Neural-network predictions for materials that may not exist (not calculations)

At the ML-DFT-r2SCAN level, a (2 1 1) slab of La4Fe2Ge4Rh9 in No. 229 shows a work function of 3.33 eV. According to ML-DFT-r2SCAN, Ba-doped Al at 850 K has a grain boundary segregation free energy of -2.20 eV. According to ML-r2SCAN+rVV10, amorphous Au oxynitride with 48% N (remark: a learned potential made the glass) has an E of 52.2 GPa. According to ML-DFT-r2SCAN, a (30-31) slab of Th7Co6Ru6C4Se3 in No. 194 has a work function of 3.47 eV. At the ML-r2SCAN+rVV10 level, K4Rb2I5Br in No. 1 shows a predicted VBM–CBM gap of 4.39 eV. At the ML-r2SCAN+rVV10 level, monolayer ZrS2 on 1T-TaS2 shows a Wad (unrelaxed) of 0.25 J m-2. According to ML-DFT-r2SCAN, LiLaPd6B in No. 129 has a ħω_p of 3.79 eV. At the ML-r2SCAN+rVV10 level, SiAl2Te3 in No. 12 shows a hole effective mass of 0.74 mₑ. At the ML-r2SCAN with HSE06 band edges level, tin-site samarium in rhombohedral CdF6Sn in R-3 (optimal growth conditions for forming the defect) (remark: further charges may be stable) shows a defect formation energy at mid-gap of 1.55 eV. At the ML-DFT-r2SCAN level, a Ga/InAs(001) Schottky contact shows an interfacial energy γ of 0.45 J m-2. According to ML-HSE06 + SOC, the interface of In0.5625Al0.4375As0.375P0.625 with AlGaP (Al content 68.75%), strained to InP (001) (remark: this method failed a lab check) has a CBO (Al0.6875Ga0.3125P relative to In0.5625Al0.4375As0.375P0.625) of -0.35 eV. At the ML-DFT-r2SCAN level, BaEuGa4O8 in No. 44 shows a predicted VBM–CBM gap of 0.00 eV. At the ML-r2SCAN and HSE06 level, Rb2VW3O12 in No. 12 shows a static dielectric constant of 46.3. At the ML-r2SCAN with HSE06 band edges level, a VPd3/AlGaN2(000-1) Schottky contact (remark: this method failed a lab check) shows an n-type SBH of 2.38 eV. According to an ML model of a dielectric-dependent hybrid + SOC, the interface of SrZrO3 with LaAl0.5Y0.5O3, strained to PrScO3 (001) (remark: this method failed a lab check) has a VBO (SrZrO3 relative to LaAl0.5Y0.5O3) of -0.50 eV. According to ML-DFT-r2SCAN, BaSi on AlN(0001) has an interfacial energy γ of 1.73 J m-2.